Values estimated by a neural network

a-Zr0.45Hf0.31La0.24OxNy (N/(N+O) = 0.26) by ML-r²SCAN+rVV10 (remark: a learned potential made the glass) => elastic modulus (E) 125 GPa
Mg3Ta2N4 in Pmn21, (001) face by ML-RPBE => ΔE_O (RPBE) -1.9 eV
Sr2CaO3 in P-3m1, Ge_Ca defect, at the allowed chemical potentials that minimize its formation energy by ML-r²SCAN with HSE06 band edges (remark: further charges may be stable) => E_form (EF at midgap) 1.6 eV
Rb2TlNiCl6 in P4/mmm by ML-DFT-HSE06 => predicted band gap 0.0 eV